* Ge (110) (Fd-3m) on BaNiF6 (10-10) (R-3m): ML-r2SCAN+rVV10 with HSE06 band edges valence band offset (Ge relative to BaNiF6) 3.55 eV
* GeO2 (100) (P42/mnm) on BaS3 (100) (P-421m): ML-r2SCAN+rVV10 with HSE06 band edges valence band offset (GeO2 relative to BaS3) -2.39 eV